ML estimates for real and hypothetical materials.

Formula & Functional & Areal energy density of the interface [J/m^2] \\
\hline
BeCu on top of ZnTe(001) & ML-DFT-r2SCAN & 1.33 \\
Os on top of AlGaAs2(001) & ML-DFT-r2SCAN & 2.01 \\
Ta5Si3 on β-Ga2O3(100) & ML-DFT-r2SCAN & 1.14 \\
LaS on Si(111), with segregated Au & ML-DFT-r2SCAN & 0.56 \\
Fe2B on top of Si(001) & ML-DFT-r2SCAN & 2.46 \\
NbO on top of diamond(001) & ML-DFT-r2SCAN & 2.84 \\
Ti2AlC on ZnO(000-1) & ML-DFT-r2SCAN & -4.59 \\
CoSn2 on top of InP(110) & ML-DFT-r2SCAN & 0.67 \\